Machine-learning estimates, not calculations

With ML-predicted r2SCAN+rVV10, we obtain for cubic Ba3SnO(100) on cubic barium fluoride (111) (remark: this method failed a lab check: work of separation) a work of separation of 0.64 J/m².
With ML-predicted r2SCAN+rVV10, we obtain for tetragonal barium ditelluride (112) on cubic cadmium telluride (100) a work of separation of 0.55 J/m².